Approximate values: calculated results with some random noise added.

For the hole barrier from InAs₀.₆₈₇₅P₀.₃₁₂₅ into CdSe for InAs0.6875P0.3125/CdSe on In0.125Ga0.875Sb(110), the approximate HSE06 + SOC value is 0.73 eV.
With the approximate HSE06 + SOC functional, the hole barrier from ZnS₀.₀₆₂₅Te₀.₉₃₇₅ into MgSe for the ZnSTe (Te content 93.75%)/MgSe interface, coherently strained to (001)-oriented CdSe works out to 1.5 eV.
The hole barrier from Hg₀.₆₂₅Zn₀.₃₇₅S₀.₁₈₇₅Se₀.₈₁₂₅ into Hg₀.₀₆₂₅Zn₀.₈₇₅Cd₀.₀₆₂₅Se₀.₄₃₇₅Te₀.₅₆₂₅ obtained with approximate HSE06 + SOC for the Hg₀.₆₂₅Zn₀.₃₇₅S₀.₁₈₇₅Se₀.₈₁₂₅/Hg₀.₀₆₂₅Zn₀.₈₇₅Cd₀.₀₆₂₅Se₀.₄₃₇₅Te₀.₅₆₂₅ interface, coherently strained to (001)-oriented InP is about -0.28 eV.
Approximate dielectric-dependent hybrid + SOC hole barrier from β-Al₀.₅In₀.₂₅Ga₁.₂₅O₃ into β-Al₀.₇₅Ga₁.₂₅O₃ for the β-Al₀.₅In₀.₂₅Ga₁.₂₅O₃/β-(Al₀.₃₇₅Ga₀.₆₂₅)₂O₃ interface, coherently strained to (010)-oriented β-Ga₂O₃ (remark: this method failed a lab check: barrier for holes): about -0.03 eV.
The hole barrier from Ge into In₀.₄₃₇₅Ga₀.₅₆₂₅P for the Ge/InGaP (In content 43.75%) interface, coherently strained to (110)-oriented Ge, according to approximate HSE06 + SOC, is 1.00 eV.
Here the hole barrier from Si into Si₀.₃₇₅Ge₀.₅₉₃₇₅Sn₀.₀₃₁₂₅ for the Si/Si₀.₃₇₅Ge₀.₅₉₃₇₅Sn₀.₀₃₁₂₅ interface, coherently strained to (001)-oriented Si₀.₈₇₅Ge₀.₁₂₅ is given by approximate HSE06 + SOC as about -0.53 eV.
Based on approximate HSE06 + SOC, the hole barrier from InAs into In₀.₁₂₅Ga₀.₈₇₅As₀.₁₂₅Sb₀.₈₇₅ for the InAs/In₀.₁₂₅Ga₀.₈₇₅As₀.₁₂₅Sb₀.₈₇₅ interface, coherently strained to (001)-oriented GaSb is estimated at -0.6 eV.
Based on approximate HSE06 + SOC, the hole barrier from In₀.₂₅Al₀.₇₅As into GaAs₀.₄₃₇₅Sb₀.₅₆₂₅ for In0.25Al0.75As/GaAs0.4375Sb0.5625 on InP(001) is estimated at -0.70 eV.
For the AlGaN (Al content 62.5%)/InAlN (In content 6.25%) interface, coherently strained to (0001)-oriented AlN (remark: this method failed a lab check: barrier for holes), the approximate HSE06 + SOC hole barrier from Al₀.₆₂₅Ga₀.₃₇₅N into In₀.₀₆₂₅Al₀.₉₃₇₅N is 0.18 eV.
The approximate dielectric-dependent hybrid + SOC result for the hole barrier from Sr₀.₅Pb₀.₅ZrO₃ into SrHfO₃ of the Sr₀.₅Pb₀.₅ZrO₃/SrHfO₃ interface, coherently strained to (001)-oriented LaScO₃ is 1.28 eV.
For the hole barrier from InAs₀.₁₂₅Sb₀.₈₇₅ into In₀.₉₃₇₅Al₀.₀₆₂₅Sb of the InAsSb (Sb content 87.5%)/InAlSb (In content 93.75%) interface, coherently strained to (001)-oriented In₀.₉₃₇₅Al₀.₀₆₂₅Sb (remark: a layer has next to no gap), approximate HSE06 + SOC yields 0.01 eV.
We consider the Sr₀.₅Pb₀.₅SnO₃/SrHfO₃ interface, coherently strained to (001)-oriented LaAl₀.₅Y₀.₅O₃, for which the approximate dielectric-dependent hybrid + SOC hole barrier from Sr₀.₅Pb₀.₅SnO₃ into SrHfO₃ is about 0.74 eV.
Going by approximate HSE06 + SOC, the hole barrier from CdS₀.₀₆₂₅Te₀.₉₃₇₅ into Hg₀.₃₇₅Cd₀.₆₂₅Te for the CdSTe (Te content 93.75%)/HgCdTe (Hg content 37.5%) interface, coherently strained to (110)-oriented CdTe should be about -0.3 eV.
For the hole barrier from Zn₀.₃₁₂₅Mg₀.₆₈₇₅S into MgS of the ZnMgS (Zn content 31.25%)/MgS interface, coherently strained to (001)-oriented GaAs, approximate HSE06 + SOC yields about 0.09 eV.
For a system consisting of the CaHf₀.₂₅Ti₀.₇₅O₃/CaZr₀.₇₅Sn₀.₂₅O₃ interface, coherently strained to (001)-oriented SrTiO₃, the approximate dielectric-dependent hybrid + SOC hole barrier from CaHf₀.₂₅Ti₀.₇₅O₃ into CaZr₀.₇₅Sn₀.₂₅O₃ is 0.45 eV.
